Formula; Space group; Case; Functional; Ionization potential [eV]
(20-1)-oriented C8H14N2O9Ba surface; C2/c; from the bulk band edges; ML-DFT-HSE06; 7.18
(011)-oriented ZnBe4PoTe4 surface; Pbcm; from the bulk band edges; ML-r2SCAN+rVV10; 5.09
(010)-oriented RaNiF4 surface; Cmc2_1; from the bulk band edges; ML-r2SCAN+U; 7.40
(110)-oriented calcium tetraborate surface; C2/c; from the bulk band edges; ML-DFT-HSE06; 7.92